- P3121 BiPO4(0001) on I-42d SiO2(101): ML-r2SCAN+rVV10 with HSE06 band edges hole barrier from BiPO$_4$ into SiO$_2$ 1.20 eV
- BaTe(100) [Fm$\bar{3}$m] on top of YN(100) [Fm$\bar{3}$m], fit 2: ML-r2SCAN+rVV10 with HSE06 band edges hole barrier from BaTe into YN -0.51 eV
- Si$_2$CN$_4$(100) [Aea2] on top of Bi$_2$Sn$_2$O$_7$(110) [Fd$\bar{3}$m]: ML-r2SCAN+rVV10 with HSE06 band edges hole barrier from Si$_2$CN$_4$ into Bi$_2$Sn$_2$O$_7$ 0.44 eV
- ZnGeO$_3$(0001) [R$\bar{3}$] on top of PbTe(110) [Fm$\bar{3}$m]: ML-r2SCAN+rVV10 with HSE06 band edges hole barrier from ZnGeO$_3$ into PbTe -2.73 eV
- GeTe(110) [Fm$\bar{3}$m] on top of KErS$_2$(10$\bar{1}$4) [R$\bar{3}$m]: ML-r2SCAN+rVV10 with HSE06 band edges (remark: 4f levels left out) hole barrier from GeTe into KErS$_2$ 1.78 eV
- AlSb(110) [F$\bar{4}$3m] on top of Y$_2$O$_3$(110) [Ia$\bar{3}$]: ML-r2SCAN+rVV10 with HSE06 band edges hole barrier from AlSb into Y$_2$O$_3$ 3.14 eV
- LaAlO$_3$(110) [Pm$\bar{3}$m] on top of MoSe$_2$(0001) [P6$_3$/mmc]: ML-r2SCAN+rVV10 with HSE06 band edges hole barrier from LaAlO$_3$ into MoSe$_2$ -2.09 eV
- InPO$_4$(011) [Cmcm] on top of ZnO(11$\bar{2}$0) [P6$_3$mc]: ML-r2SCAN+rVV10 with HSE06 band edges hole barrier from InPO$_4$ into ZnO -1.08 eV
- GeTe(110) [Fm$\bar{3}$m] on top of CuInS$_2$(101) [I$\bar{4}$2d], fit 2: ML-r2SCAN+rVV10 with HSE06 band edges hole barrier from GeTe into CuInS$_2$ 0.90 eV
- HfO$_2$(001) [P4$_2$/nmc] on top of RbLaO$_2$(10$\bar{1}$4) [R$\bar{3}$m]: ML-r2SCAN+rVV10 with HSE06 band edges hole barrier from HfO$_2$ into RbLaO$_2$ -1.95 eV
- MgTiO$_3$(01$\bar{1}$2) [R$\bar{3}$] on top of BaSnO$_3$(110) [Pm$\bar{3}$m], fit 2: ML-r2SCAN+rVV10 with HSE06 band edges hole barrier from MgTiO$_3$ into BaSnO$_3$ -0.19 eV
- LiCl(100) [Fm$\bar{3}$m] on top of K$_3$As(0001) [P6$_3$/mmc], fit 2: ML-r2SCAN+rVV10 with HSE06 band edges hole barrier from LiCl into K$_3$As -5.51 eV
- R-3m AgInO2(01-12) on I-42m Cu2ZnGeSe4(101): ML-r2SCAN+rVV10 with HSE06 band edges hole barrier from AgInO$_2$ into Cu$_2$ZnGeSe$_4$ -1.07 eV
- La$_2$SiO$_5$(100) [P2$_1$/c] on top of CaMg$_2$As$_2$(0001) [P$\bar{3}$m1]: ML-r2SCAN+rVV10 with HSE06 band edges hole barrier from La$_2$SiO$_5$ into CaMg$_2$As$_2$ -3.60 eV
- Li$_3$P(10$\bar{1}$0) [P6$_3$/mmc] on top of GeF$_2$(100) [P2$_1$2$_1$2$_1$]: ML-r2SCAN+rVV10 with HSE06 band edges hole barrier from Li$_3$P into GeF$_2$ 2.33 eV
- Ba$_4$As$_2$O(101) [I4/mmm] on top of Mg$_3$Sb$_2$(10$\bar{1}$1) [P$\bar{3}$m1]: ML-r2SCAN+rVV10 with HSE06 band edges hole barrier from Ba$_4$As$_2$O into Mg$_3$Sb$_2$ -0.37 eV
- TiP$_2$S$_6$(110) [Fdd2] on top of Sr$_2$TiO$_4$(001) [I4/mmm]: ML-r2SCAN+rVV10 with HSE06 band edges hole barrier from TiP$_2$S$_6$ into Sr$_2$TiO$_4$ -1.15 eV
- ZnF$_2$(101) [P4$_2$/mnm] on top of RbTbSe$_2$(10$\bar{1}$1) [R$\bar{3}$m]: ML-r2SCAN+rVV10 with HSE06 band edges (remark: 4f levels left out) hole barrier from ZnF$_2$ into RbTbSe$_2$ -3.97 eV
- Cu$_3$TaTe$_4$(100) [P$\bar{4}$3m] on top of Sb$_2$Se$_3$(100) [Pnma]: ML-r2SCAN+rVV10 with HSE06 band edges hole barrier from Cu$_3$TaTe$_4$ into Sb$_2$Se$_3$ 0.70 eV
- TbN(100) [Fm$\bar{3}$m] on top of SiO$_2$(01$\bar{1}$1) [P3$_2$21]: ML-r2SCAN+rVV10 with HSE06 band edges (remark: 4f levels left out) hole barrier from TbN into SiO$_2$ 3.71 eV
- TlAlF$_4$(001) [P4/mmm] on top of BaF$_2$(110) [Fm$\bar{3}$m], fit 2: ML-r2SCAN+rVV10 with HSE06 band edges hole barrier from TlAlF$_4$ into BaF$_2$ 1.95 eV
- Ba$_3$P$_{14}$(011) [P2$_1$/c] on top of InP(110) [F$\bar{4}$3m]: ML-r2SCAN+rVV10 with HSE06 band edges hole barrier from Ba$_3$P$_{14}$ into InP -0.60 eV
- Ag$_2$O(110) [Pn$\bar{3}$m] on top of ScAlN$_2$(010) [Pmc2$_1$] [wurtzite (10-10)]: ML-r2SCAN+rVV10 with HSE06 band edges hole barrier from Ag$_2$O into ScAlN$_2$ -0.06 eV
- LaOBr(001) [P4/nmm] on top of BiAlO$_3$(11$\bar{2}$0) [R3c]: ML-r2SCAN+rVV10 with HSE06 band edges hole barrier from LaOBr into BiAlO$_3$ -0.35 eV